Machine-learning estimates, not calculations

cubic FeRh(110) grown on monoclinic Cu6Sn5(100) by estimated r²SCAN+rVV10 -> W_sep 2.53 J/m^2
tetragonal Nb5Si3(110) grown on hexagonal Pt2B(0001) by estimated r²SCAN+rVV10 -> W_sep 4.47 J/m^2
C49 ZrSi2(010) grown on face-centered cubic Rh(111) by estimated r²SCAN+rVV10 -> W_sep 5.42 J/m^2
cubic Cu3VS4(110) grown on cubic InAs(110) by estimated r²SCAN+rVV10 -> W_sep 0.74 J/m^2
cubic YP(100) grown on orthorhombic SrSnO3(001) by estimated r²SCAN+rVV10 (remark: this method failed a lab check: work of separation) -> W_sep 1.33 J/m^2
tetragonal BiOI(001) grown on cubic ZnS(110) by estimated r²SCAN+rVV10 -> W_sep 0.18 J/m^2
Pa-3 RuSe2(100) on P-42m AgIn5Se8(001) by estimated r²SCAN+rVV10 -> W_sep 0.76 J/m^2
orthorhombic Ni2Si(100) grown on monoclinic TaSe3(001) by estimated r²SCAN+rVV10 -> W_sep 1.65 J/m^2